Machine-learning estimates, not calculations

cubic C (100) covered by B2 NdZn (100) by ML-estimated r²SCAN+rVV10 (remark: this method failed a lab check: work of separation) → interfacial work of separation 4.32 J/m²
rhombohedral Bi2Se3 (0001) covered by tetragonal CuInSe2 (110) by ML-estimated r²SCAN+rVV10 → interfacial work of separation 0.22 J/m²
monoclinic CuAl (10-1) covered by B2 TmTl (110) by ML-estimated r²SCAN+rVV10 → interfacial work of separation 2.24 J/m²
cubic LuMg (111) covered by monoclinic TaSb2 (10-1) by ML-estimated r²SCAN+rVV10 → interfacial work of separation 2.4 J/m²
orthorhombic TlAgTe (100) covered by orthorhombic Nb2C (100) by ML-estimated r²SCAN+rVV10 (remark: this method failed a lab check: work of separation) → interfacial work of separation 2.15 J/m²
cubic Ir (111) covered by tetragonal NbTe4 (111) by ML-estimated r²SCAN+rVV10 → interfacial work of separation 2.3 J/m²
Pm-3m HoTl(100) on P4/mmm MnIr(110) by ML-estimated r²SCAN+rVV10 → interfacial work of separation 3.84 J/m²
W (110) coating on KCl (001) (rock salt type) by ML-estimated r²SCAN+rVV10 (remark: this method failed a lab check: a work of adhesion's change between two substrates) → interfacial work of separation 0.45 J/m²
Fm-3m Pt(111) on I4/mmm RbAgO(110) by ML-estimated r²SCAN+rVV10 (remark: this method failed a lab check: work of separation) → interfacial work of separation 0.92 J/m²
cubic MgAu (110) covered by face-centered cubic Pd (100) by ML-estimated r²SCAN+rVV10 → interfacial work of separation 3.49 J/m²
ilmenite-type CaSnO3 (0001) covered by hexagonal Nb2AlC (0001) by ML-estimated r²SCAN+rVV10 (remark: this method failed a lab check: work of separation) → interfacial work of separation 2.09 J/m²
cubic Ge (110) covered by tetragonal FePt (100) by ML-estimated r²SCAN+rVV10 (remark: this method failed a lab check: work of separation) → interfacial work of separation 2.82 J/m²
Fm-3m HfO2(111) on Fm-3m MnO(100) by ML-estimated r²SCAN+rVV10 → interfacial work of separation 1.33 J/m²
tetragonal Ni3P (110) covered by cubic TmAu (111) by ML-estimated r²SCAN+rVV10 → interfacial work of separation 2.77 J/m²
P4/mmm NbRu(111) on P63mc MoN(10-11) by ML-estimated r²SCAN+rVV10 → interfacial work of separation 4.01 J/m²
C2/c Cu6Sn5(100) on Pnma ThS2(011) by ML-estimated r²SCAN+rVV10 (remark: this method failed a lab check: work of separation) → interfacial work of separation 1.2 J/m²
P-6m2 MoP(10-10) on P42/nmc HfO2(001) by ML-estimated r²SCAN+rVV10 (remark: this method failed a lab check: work of separation) → interfacial work of separation 0.74 J/m²
P63/mmc Ti(10-11) on Fm-3m CaSe(100) by ML-estimated r²SCAN+rVV10 (remark: this method failed a lab check: work of separation) → interfacial work of separation 1.23 J/m²
cubic VFeSb (100) covered by tetragonal Ba3TiS5 (001) by ML-estimated r²SCAN+rVV10 → interfacial work of separation 1.26 J/m²
I41md NbAs(103) on R-3m NaHF2(01-12) by ML-estimated r²SCAN+rVV10 (remark: this method failed a lab check: work of separation) → interfacial work of separation 0.51 J/m²
M-fergusonite PrNbO4 (22-1) covered by tetragonal TlInSe2 (100) by ML-estimated r²SCAN+rVV10 → interfacial work of separation 0.64 J/m²
Bi(0001) on InTaO4(010) (wolframite structure) by ML-estimated r²SCAN+rVV10 (remark: this method failed a lab check: a work of adhesion's change between two substrates) → interfacial work of separation 0.49 J/m²
face-centered cubic Al (100) covered by cubic SrTl (111) by ML-estimated r²SCAN+rVV10 → interfacial work of separation 1.52 J/m²
cubic MgAg (100) covered by trigonal HfTe2 (0001) by ML-estimated r²SCAN+rVV10 → interfacial work of separation 0.9 J/m²
Pb (111) coating on Ta-terminated TaB2 (0001) (aluminium diboride type) by ML-estimated r²SCAN+rVV10 (remark: this method has passed no lab check, and failed one on pairs that react) → interfacial work of separation 2.61 J/m²
Ce (001) coating on Al-terminated Nb2AlC (0001) (211 MAX type) by ML-estimated r²SCAN+rVV10 (remark: this method has passed no lab check, and failed one on pairs that react) → interfacial work of separation 2.66 J/m²
cubic TiIr3 (111) covered by β-Ta2N (11-2-1) by ML-estimated r²SCAN+rVV10 → interfacial work of separation 4.95 J/m²
zircon TbVO4 (110) covered by orthorhombic ZnSiN2 (100) by ML-estimated r²SCAN+rVV10 → interfacial work of separation 1.37 J/m²
orthorhombic Cu3Ge (100) covered by cubic YB12 (110) by ML-estimated r²SCAN+rVV10 → interfacial work of separation 2.68 J/m²
Fm-3m NiSi2(111) on Pm-3m HoMg(110) by ML-estimated r²SCAN+rVV10 → interfacial work of separation 2.79 J/m²
rhombohedral InBO3 (10-14) covered by SiO2 (100) (I-42d) by ML-estimated r²SCAN+rVV10 → interfacial work of separation 2.18 J/m²
Ce (001) coating on Li-terminated LiAlO2 (101) (γ-LiAlO2 type) by ML-estimated r²SCAN+rVV10 (remark: this method failed a lab check: a work of adhesion's change between two substrates) → interfacial work of separation 1.05 J/m²